# Neural-network predictions for possibly hypothetical materials (not simulated directly)

ML-r2SCAN+rVV10 run on Ni3Sb2Se (space group Cmcm) (remark: probably metallic, and in good metals electrons carry most of the heat) finished: minimum lattice thermal conductivity = 0.81 W/(m·K)
ML-DFT (r2SCAN) run on tetragonal TiZn2Al (space group P4/mmm) (remark: probably metallic, and in good metals electrons carry most of the heat) finished: minimum lattice thermal conductivity = 1.3 W/(m·K)
ML-DFT (r2SCAN) run on monoclinic Mg2CO4 (space group C2/m) finished: minimum lattice thermal conductivity = 2.0 W/(m·K)
ML-DFT (r2SCAN) run on hexagonal Ca2C12HF (space group P-6m2) (remark: probably metallic, and in good metals electrons carry most of the heat) finished: minimum lattice thermal conductivity = 2.5 W/(m·K)
ML-r2SCAN+U run on cubic B3Bi5O12 (space group Ia-3d) finished: minimum lattice thermal conductivity = 0.9 W/(m·K)
ML-DFT (r2SCAN) run on monoclinic Ca2MgScAlSiO8 (space group P2_1/m) finished: minimum lattice thermal conductivity = 1.9 W/(m·K)
ML-DFT (r2SCAN) run on trigonal Ta5Nb3C4 (space group P3m1) (remark: probably metallic, and in good metals electrons carry most of the heat) finished: minimum lattice thermal conductivity = 1.2 W/(m·K)
ML-r2SCAN+rVV10 run on orthorhombic Y4GaGe4Sb2Se7 (space group Fdd2) (remark: probably metallic, and in good metals electrons carry most of the heat) finished: minimum lattice thermal conductivity = 0.61 W/(m·K)
ML-DFT (r2SCAN) run on hexagonal Sc3MnGaS7 (space group P6_3) finished: minimum lattice thermal conductivity = 1.0 W/(m·K)
ML-DFT (r2SCAN) run on cubic RhSi64 (space group P-43m) (remark: probably metallic, and in good metals electrons carry most of the heat) finished: minimum lattice thermal conductivity = 1.4 W/(m·K)
ML-DFT (r2SCAN) run on Cr6GaGe (space group Pm-3) (remark: probably metallic, and in good metals electrons carry most of the heat) finished: minimum lattice thermal conductivity = 1.2 W/(m·K)
ML-DFT (r2SCAN) run on tetragonal Mg4Ga9Si3Au16 (space group I4/mmm) (remark: probably metallic, and in good metals electrons carry most of the heat) finished: minimum lattice thermal conductivity = 0.47 W/(m·K)
ML-r2SCAN+rVV10 run on triclinic Sb14H12O8S4 (space group P-1) finished: minimum lattice thermal conductivity = 0.45 W/(m·K)
ML-DFT (r2SCAN) run on monoclinic Sc3AgN (space group Cm) (remark: probably metallic, and in good metals electrons carry most of the heat) finished: minimum lattice thermal conductivity = 1.0 W/(m·K)
ML-DFT (r2SCAN) run on orthorhombic La4Co3Pt (space group Pmm2) (remark: probably metallic, and in good metals electrons carry most of the heat) finished: minimum lattice thermal conductivity = 0.40 W/(m·K)
ML-r2SCAN+U run on MgBa2Sb4O12 (space group R-3m) finished: minimum lattice thermal conductivity = 1.2 W/(m·K)
ML-DFT (r2SCAN) run on monoclinic Nb12MoO33 (space group C2) finished: minimum lattice thermal conductivity = 1.5 W/(m·K)
ML-DFT (r2SCAN) run on Mg2Al2F7 (space group P3m1) finished: minimum lattice thermal conductivity = 1.3 W/(m·K)
ML-DFT (r2SCAN) run on monoclinic Ti2TaW6 (space group C2/m) (remark: probably metallic, and in good metals electrons carry most of the heat) finished: minimum lattice thermal conductivity = 0.8 W/(m·K)
ML-r2SCAN+U run on SrCaPdF6 (space group P-31c) finished: minimum lattice thermal conductivity = 0.82 W/(m·K)
ML-DFT (r2SCAN) run on tetragonal SmCr4Sn2 (space group I4/mcm) (remark: probably metallic, and in good metals electrons carry most of the heat) finished: minimum lattice thermal conductivity = 0.70 W/(m·K)
ML-DFT (r2SCAN) run on trigonal CaLa7Y3MgAu4 (space group P-31m) (remark: probably metallic, and in good metals electrons carry most of the heat) finished: minimum lattice thermal conductivity = 0.34 W/(m·K)
ML-DFT (r2SCAN) run on tetragonal Ti4TaPt5 (space group P4/mmm) (remark: probably metallic, and in good metals electrons carry most of the heat) finished: minimum lattice thermal conductivity = 0.9 W/(m·K)
ML-DFT (r2SCAN) run on triclinic Ca2Mn3Ag2Ge5 (space group P1) (remark: probably metallic, and in good metals electrons carry most of the heat) finished: minimum lattice thermal conductivity = 0.70 W/(m·K)